Estimates for ideal, clean interfaces

compound	functional	remark	work of separation [J/m²]
I4/mmm Ca4P2O (101) grown on C2/c ZnSiO3 (100)	ML-estimated r²SCAN+rVV10	-	1.88
R-3m RbDyO2 (0001) grown on R-3 CaPtF6 (01-12)	ML-estimated r²SCAN+rVV10	-	0.95
Fm-3m Pd (100) grown on Pm-3m TiTc (111)	ML-estimated r²SCAN+rVV10	-	4.88
P6_3/mcm Zr5Ge3 (0001) grown on P-3m1 MgBr2 (0001)	ML-estimated r²SCAN+rVV10	this method failed a lab check: work of separation	0.59
R-3m MgAl2Se4(0001) on Pm-3m CsBr(110)	ML-estimated r²SCAN+rVV10	-	0.21
P2/c Lu2WO6 (101) grown on R-3c NdAlO3 (10-14)	ML-estimated r²SCAN+rVV10	-	2.37
InTaO4 (010) (wolframite type)/Cu (111) interface	ML-estimated r²SCAN+rVV10	this method failed a lab check: a work of adhesion's change between two substrates	1.38
P6_3/mmc Re (10-10) grown on P6_3/mcm Zr5Al3C (10-11)	ML-estimated r²SCAN+rVV10	-	4.57
C2/m CuAl(11-2) on Pm-3m VTc(110)	ML-estimated r²SCAN+rVV10	-	4.09
P6_422 TaSi2 (0001) grown on Pm-3m MgAg (110)	ML-estimated r²SCAN+rVV10	-	2.39
Pm-3m VTc(110) on Pbcn W2C(010)	ML-estimated r²SCAN+rVV10	-	5.36
V2C (110) (ζ-Fe2N type)/In (101) interface	ML-estimated r²SCAN+rVV10	this method has passed no lab check, and failed one on pairs that react	2.62